Learned estimates of DFT results for materials that may not exist (not simulated directly)

With ML-r2SCAN, we obtain for V3Rh on InAlP2(110) an interface energy E_int of 0.6 J m⁻².
Calculations on a film of Yb3Si5 on diamond(001) with ML-r2SCAN yield an interface energy E_int of 4.2 J m⁻².
With ML-r2SCAN, we obtain for a film of IrSi on 4H-SiC(000-1) an interface energy E_int of 1.6 J m⁻².
With ML-r2SCAN, we obtain for a film of Ni3Ge on ZnS(110) an interface energy E_int of 1.4 J m⁻².
Calculations on a film of MgY on AlGaSb2(001) with ML-r2SCAN yield an interface energy E_int of -1.2 J m⁻².
With ML-r2SCAN, we obtain for a film of Er3Si5 on Ga2AsP(001) an interface energy E_int of -0.1 J m⁻².
Calculations on a film of LaCu2 on AlGaN2(0001) with ML-r2SCAN yield an interface energy E_int of 0.4 J m⁻².
Calculations on a film of PtGe on InAlAs2(001) with ML-r2SCAN yield an interface energy E_int of 0.6 J m⁻².